Rough figures, taken from calculations and perturbed at random

monoclinic HfO2, Ba on Hf's site next to interstitial Cu; approximate HSE06; thermodynamic charge transition level (+2/+1) from the valence band 0.63 eV